Output of a DFT surrogate for materials that may not exist (not calculations)

With ML-r²SCAN+rVV10, we obtain for Zn(0001) on SrO(110) (rock salt structure) (remark: this method failed a lab check) a work of separation of 1.34 J/m². With ML-DFT-r2SCAN, we obtain for Li4Ru5O12 (20-1) [No. 15] a surface energy of 1.07 J/m².